Formula, Method, Minimum distance across the interface d_min [Å]
cubic KMgF3(100) on top of cubic InP(110), ML-r2SCAN+rVV10, 2.37
cubic TiPtGe(110) on top of orthorhombic Sr2Ta2O7(010), ML-r2SCAN+rVV10, 1.92
fcc Ni(100) on top of cation-ordered rock-salt Li3NbO4(100), ML-r2SCAN+rVV10, 2.01
tetragonal MgF2(100) on top of orthorhombic Rh2S3(100), ML-r2SCAN+rVV10, 2.41
cubic SrMg(100) on top of β-TeO3(0001), ML-r2SCAN+rVV10, 1.94
P63/mmc Hf(0001) on P-3c1 Zn4Ta2O9(0001), ML-r2SCAN+rVV10, 2.14
β-YSF(0001) on top of orthorhombic Ag3AsS4(010), ML-r2SCAN+rVV10, 2.44
hexagonal AlN(0001)A on top of hexagonal WS2(0001), ML-r2SCAN+rVV10, 2.61